ML-r2SCAN+rVV10 gives ZnGa2TeS3 [P2/m] a mean κ_lat at 300 K with no phonon–isotope scattering (r2SCAN phonon BTE) of 8 W/mK.
ML-r2SCAN+rVV10 gives Ba4Zr12B2H17F17 [I4/m] (at 300 K) a monoisotopic lattice thermal conductivity of 4 W/mK.
ML-r2SCAN+rVV10 predicts that Na7Zn8Si3P9 [Cm] (at 300 kelvin) has a monoisotopic lattice thermal conductivity of 1.6 W/mK.
ML-DFT (r2SCAN) gives TlWSbO6 [Ima2] a mean κ_lat at 300 K with no phonon–isotope scattering (r2SCAN phonon BTE) of 1.8 W/mK.
ML-DFT (r2SCAN) predicts that RaSmCdPSe2 [Pnma] (temperature: 300) has a mean κ_lat at 300 K with no phonon–isotope scattering (r2SCAN phonon BTE) of 1.7 W/mK.
ML-DFT (r2SCAN) gives SmCrO3 [Pnma] a mean κ_lat at 300 K with no phonon–isotope scattering (r2SCAN phonon BTE) of 9 W/mK.
ML-DFT (r2SCAN) gives CsYbP2O7 [P21/c] (temperature: 300) a mean κ_lat at 300 K with no phonon–isotope scattering (r2SCAN phonon BTE) of 1.1 W/mK.
ML-r2SCAN+rVV10 predicts that Mg5AlInGeS10 [R3m] has a mean κ_lat at 300 K with no phonon–isotope scattering (r2SCAN phonon BTE) of 6 W/mK.
ML-r2SCAN+rVV10 predicts that Sr15CaHg2Te18 [P21] (at 300 K) has a monoisotopic lattice thermal conductivity of 1.1 W/mK.
ML-r2SCAN+U predicts that UCo2SbBr6 [R3] (at 300 kelvin) has a monoisotopic lattice thermal conductivity of 0.8 W/mK.
ML-DFT (r2SCAN) predicts that KYP2O7 [Cmcm] (temperature: 300) has a mean κ_lat at 300 K with no phonon–isotope scattering (r2SCAN phonon BTE) of 1.2 W/mK.
ML-DFT (r2SCAN) predicts that LiGa2PS2 [Pnnm] has a mean κ_lat at 300 K with no phonon–isotope scattering (r2SCAN phonon BTE) of 18 W/mK.